## Eu$_{2}$Ir$_{2}$Se$_{7}$(10$\bar{1}$0) (P3$_{1}$21)
ML-r2SCAN results
γ$_{surf}$: 0.61 J/m^2

## Gd$_{2}$HgO$_{4}$(1 1 $\bar{1}$) (C2/m)
ML-r2SCAN results
γ$_{surf}$: 0.70 J/m^2

## Hf3Sn9O4 (R32), (01-12) surface
ML-r2SCAN results
γ$_{surf}$: 0.62 J/m^2

## Sr$_{2}$Bi$_{2}$O$_{2}$S$_{3}$(2 2 $\bar{3}$) (C2/m)
ML-r2SCAN results
γ$_{surf}$: 0.41 J/m^2

## K$_{2}$CrS$_{4}$(0 1 1) (Pnma)
ML-r2SCAN+rVV10 results
γ$_{surf}$: 0.28 J/m^2

## La4Ga3IrO7 (I4/m), (310) surface
ML-r2SCAN+rVV10 results
γ$_{surf}$: 1.07 J/m^2

## Zr$_{5}$CTe$_{3}$(0 0 1) (Pmm2)
ML-r2SCAN results
γ$_{surf}$: 0.56 J/m^2

## Li$_{3}$Zn(1 0 0) (Pm$\bar{3}$m)
ML-r2SCAN results
γ$_{surf}$: 0.59 J/m^2

## Rh4Sn5 (P-4c2), (103) surface
ML-r2SCAN results
γ$_{surf}$: 1.24 J/m^2

## V$_{10}$Si$_{6}$NO(1 1 2) (Pmm2)
ML-r2SCAN+rVV10 results
γ$_{surf}$: 2.58 J/m^2

## LuMg$_{2}$Te$_{3}$(10$\bar{1}$0) (P$\bar{3}$m1)
ML-r2SCAN+rVV10 results
γ$_{surf}$: 0.59 J/m^2

## Ba3BAs3O12 (Ibca), (011) surface
ML-r2SCAN results
γ$_{surf}$: 0.54 J/m^2

## N2S3O5 (P21/c), (110) surface
ML-r2SCAN+rVV10 results
γ$_{surf}$: 0.17 J/m^2

## RhPd3ZnGa3 (P4/nmm), (114) surface
ML-r2SCAN results
γ$_{surf}$: 1.16 J/m^2

## YScTe$_{2}$Se$_{2}$(0 1 0) (P1)
ML-r2SCAN results
γ$_{surf}$: 0.25 J/m^2

## Hf$_{2}$TiW$_{3}$(10$\bar{1}$1) (P6$_{3}$/mmc)
ML-r2SCAN results
γ$_{surf}$: 2.82 J/m^2

## AlGeP(11$\bar{2}$0) (P3m1)
ML-r2SCAN+rVV10 results
γ$_{surf}$: 1.17 J/m^2

## CaTaIr(0 0 1) (P4/nmm)
ML-r2SCAN results
γ$_{surf}$: 0.53 J/m^2

## KCoS$_{2}$(1 1 0) (I$\bar{4}$2d)
ML-r2SCAN results
γ$_{surf}$: 0.37 J/m^2

## PbBiO2I (Cmcm), (100) surface
ML-r2SCAN results
γ$_{surf}$: 0.34 J/m^2

## La5Al11 (Imm2), (132) surface
ML-r2SCAN+rVV10 results
γ$_{surf}$: 1.22 J/m^2

## Gd$_{2}$Zn$_{2}$O$_{5}$(1 0 1) (Pm)
ML-r2SCAN results
γ$_{surf}$: 0.97 J/m^2

## TbGa(0 1 0) (Cmcm)
ML-r2SCAN results
γ$_{surf}$: 0.82 J/m^2

## Ba$_{2}$MgGa$_{2}$N$_{4}$(11$\bar{2}$0) (R$\bar{3}$m)
ML-r2SCAN results
γ$_{surf}$: 0.72 J/m^2

## ScPd$_{2}$Sb$_{2}$(1 0 0) (Pmmn)
ML-r2SCAN results
γ$_{surf}$: 0.81 J/m^2

## CaSeO$_{2}$(1 1 1) (P$\bar{4}$2$_{1}$m)
ML-r2SCAN+rVV10 results
γ$_{surf}$: 0.64 J/m^2

## W$_{5}$Sc(0 1 1) (Immm)
ML-r2SCAN results
γ$_{surf}$: 3.08 J/m^2

## KAgCd(0 1 0) (Imm2)
ML-LDA results
γ$_{surf}$: 0.39 J/m^2

## C$_{20}$H$_{11}$ClN$_{2}$O$_{2}$(1 0 0) (F$\bar{4}$3m)
ML-r2SCAN+rVV10 results
γ$_{surf}$: 0.13 J/m^2

## Sr8RhZr7O24 (P-1), (1-10) surface
ML-r2SCAN results
γ$_{surf}$: 1.33 J/m^2

## NaC$_{2}$H(1 0 0) (Pbcm)
ML-r2SCAN results
γ$_{surf}$: 0.22 J/m^2

## Ba2PdCu2 (C2/m), (110) surface
ML-r2SCAN results
γ$_{surf}$: 0.53 J/m^2